A fitted model's guesses for known or invented materials (not calculations)

We ran ML-r²SCAN+U on FeY₂O₄ (P2₁/c) and found that its largest atomic moment is 3.27 μB.